Output of a DFT surrogate for materials that may not exist (not first-principles results).

| formula | symmetry | method | effective mass of a hole (m*h) [mₑ] |
|---|---|---|---|
| Zn₃Ca₃Se₂S₄ | #2 | ML-r²SCAN+rVV10 | 0.9 |
| Rb₂GeBrCl₅ | #107 | ML-r²SCAN+U+rVV10 | 1.6 |
| As₉O₂₅P | #82 | ML-r2SCAN | 9 |
| C₁₄H₁₀Cl₂P₄ | #15 | ML-r²SCAN+rVV10 | 5 |
| Ba2SrV3Ge3O18 | C2 | ML-r2SCAN | 8 |
| Al₃O₄F | #9 | ML-r2SCAN | 4 |
| dysprosium ruthenate | #227 | ML-r2SCAN | 2.2 |
| Ni3(SeO3)3·H2O | P-1 | ML-r²SCAN+U | 9 |
| AuS₂Br₂ | #2 | ML-r²SCAN+rVV10 | 1.1 |
| Na₃KSO₅ | #12 | ML-r2SCAN | 10 |
| C₁₆H₁₀Cl₄O₆Cu | #2 | ML-r²SCAN+rVV10 | 11 |
| PtV₂Sc₃K₄O₁₃ | #1 | ML-r2SCAN | 15 |
| Ac₆Sr₅B₃I₃O₁₇ | #2 | ML-r2SCAN | 4 |
| lead(II) orthovanadate | #5 | ML-r2SCAN | 2.0 |
| Ag₆Gd₃Na₂KF₁₈ | #119 | ML-r²SCAN+rVV10 | 9 |
| RhBa₆As₂Br₃ | #12 | ML-r²SCAN+rVV10 | 7 |